Estimates, from a fitted model

Columns: ML-estimated static dielectric constant ε_s; ML-estimated melting point [K]; ML-estimated shear modulus [GPa]; ML-estimated hardness [gigapascals]
Eu2Sc2NiSe7 = 18.7, 1400, 27.7, 2.8
Dy2H2O17Se2W3 = 11.3, 1200, 32.2, 4.4
Li2MgTiS4 = 24.1, 1300, 28.9, 2.3
Na2SSeO6 = 6.4, 780, 18.9, 1.8
Sn0.7Ge1.3O4 = 12.2, 1700, 104, 13
Ba6Dy4F8O10S = 13.3, 1800, 36.7, 3.9
SrCoTi2O6 (strontium cobalt titanium oxide) = 54, 1800, 82, 9
NaF0.02I0.98 [Fm-3m] = 7.0, 910, 8.7, 0.16